crystal; space group; functional; states at the Fermi level [per eV per atom]
B2Pd3PtRh8Cl4; I4/mmm; ML-r2SCAN meta-GGA; 0.670
Ir3NiFe2; P4/mmm; ML-r2SCAN meta-GGA; 0.72
Ba9Fe3Cu6Ni2Sn2; P4/mmm; ML-r2SCAN meta-GGA; 0.548
Os2WNb5; R-3m; ML-r2SCAN meta-GGA; 0.443
Sn2Zn10Hf11; P3_112; ML-r2SCAN meta-GGA; 0.543
Sc6GeTe3Se2; C2/m; ML-r2SCAN meta-GGA; 0.511
NiMnAg4; I422; ML-r2SCAN meta-GGA; 0.347
SnZr3S; Pnma; ML-r2SCAN meta-GGA; 0.433